{"compound": "NiIr₆Ga₅", "space_group": "#71", "method": "ML-r2SCAN", "energy of formation [eV per atom]": -0.4}
{"compound": "Y₂GaN₃", "space_group": "#15", "method": "ML-r2SCAN", "bulk modulus [GPa]": 145}
{"compound": "In₅Bi₂Te(001) surface", "space_group": "#8", "method": "ML-RPBE", "surface energy [J/m²]": 0.1}
{"compound": "VPd₅Se₈", "space_group": "#216", "method": "ML-r2SCAN", "bulk modulus [GPa]": 86}
{"compound": "La", "space_group": "P63/mmc", "system": "dilute Au solute", "method": "ML-r2SCAN", "heat of solution from its element [eV]": -1.0}
{"compound": "Cr", "space_group": "Im-3m", "system": "dilute Fe solute", "method": "ML-r2SCAN", "heat of solution from its element [eV]": 0.6}
{"compound": "Nb₃VPt₆W₆", "space_group": "#99", "method": "ML-r2SCAN", "bulk modulus [GPa]": 276}
{"compound": "amorphous SiO2/HfO2 with an oxide layer of 50% Pr and 50% P", "method": "ML-r2SCAN", "remark": "a learned potential made the glass; this method failed a lab check; the HfO2 is largely crystalline", "threshold shift [V]": -0.46}
{"compound": "HfSnS₄(112̄) surface", "space_group": "#12", "method": "ML-r²SCAN+rVV10", "ionization potential [eV]": 6.4}
{"compound": "Cs₂La₂ReCl₁₀F", "space_group": "#5", "method": "ML-r²SCAN+rVV10", "predicted band gap [eV]": 0.8}
{"compound": "Ba₃Ni on top of amorphous Al₂O₃", "method": "ML-r2SCAN", "remark": "a learned potential made the glass", "unrelaxed work of separation [J/m²]": 2.2}
{"compound": "Tc₃Zr on top of amorphous HfSiO₄", "method": "ML-r2SCAN", "remark": "a learned potential made the glass", "unrelaxed work of separation [J/m²]": 2.1}
{"compound": "GaGeAsTeS glass (atomic ratio Ga:Ge:As:Te:S = 13:17:15:28:27)", "method": "ML-r²SCAN+D3", "remark": "a learned potential made the glass", "predicted gap without tail states [eV]": 1.3}
{"compound": "betaI-Li₂CoSiO₄", "method": "ML-HSE06", "electronic permittivity": 2.8}
{"compound": "antifluorite K₂S", "method": "ML-r²SCAN and r²SCAN+rVV10", "static permittivity": 5.3}
{"compound": "KTa₀.₇₅Sb₀.₂₅O₃/La₀.₅Y₀.₅ScO₃ heterojunction, pseudomorphic on AgNbO₃(001)", "method": "an ML model of a dielectric-dependent hybrid + SOC", "remark": "this method failed a lab check", "electron barrier from the first layer into the second [eV]": 2.6}
{"compound": "SrMgYBiO6", "space_group": "P21", "system": "(010) surface", "method": "ML-r2SCAN", "ionization potential [eV]": 6.1}
{"compound": "trigonal Li₂ZrF₆ (101̄1) on top of chalcopyrite AgAlTe₂ (101)", "method": "ML-r²SCAN+rVV10", "remark": "this method failed a lab check", "work of separation [J/m²]": 0.4}
{"compound": "rhombohedral KPrS₂ (0001) on top of rhombohedral Al₂O₃ (0001)", "method": "ML-r²SCAN+rVV10", "remark": "this method failed a lab check", "work of separation [J/m²]": 0.7}
{"compound": "DyAl₂Ga₄(112) surface", "space_group": "#139", "method": "ML-r2SCAN", "work function [eV]": 4.1}
{"compound": "Al₂SeAs", "space_group": "#122", "method": "ML-r²SCAN+rVV10", "remark": "without LO-TO splitting", "top optical phonon [cm⁻¹]": 389}
{"compound": "Mg₁₇Cd₁₂", "space_group": "#217", "method": "ML-r2SCAN", "plasma frequency [eV]": 4.4}
{"compound": "P-1 Nb2Se9(001) on P4mm BaTiO3(110), fit 2", "method": "ML-r²SCAN+rVV10 with HSE06 band edges", "valence offset (film less substrate) [eV]": 1.8}
{"compound": "Tb₆ZnPtI₁₀Cl₂", "space_group": "#2", "method": "ML-r²SCAN+rVV10", "shear modulus [GPa]": 11}
{"compound": "SrP₂O₆", "space_group": "#14", "system": "neutral oxygen vacancy (VO), O-rich growth conditions", "method": "ML-r2SCAN", "defect formation energy [eV]": 4.0}
{"compound": "CaPbSe₂", "space_group": "#25", "method": "ML-r²SCAN+rVV10", "hole mass [m_e]": 0.25}
{"compound": "Ni₃(AsO₄)₂", "space_group": "#64", "method": "ML-r2SCAN", "static permittivity": 8}
{"compound": "Pt₄CuZn₅(110) surface", "space_group": "#123", "method": "ML-r2SCAN", "work function [eV]": 4.9}
{"compound": "MgO(0001) surface", "space_group": "#194", "method": "ML-r2SCAN", "surface energy [J/m²]": 0.9}
{"compound": "CsTmSiS₄(010) surface", "space_group": "#19", "system": "from the bulk band edges", "method": "ML-HSE06", "remark": "4f levels left out", "ionization potential [eV]": 6.6}
{"compound": "La₂PdMg₄Si₃", "space_group": "#115", "method": "ML-r2SCAN", "energy of formation [eV per atom]": -0.5}
{"compound": "ZrTaAlC", "space_group": "#186", "method": "ML-r2SCAN", "bulk modulus [GPa]": 167}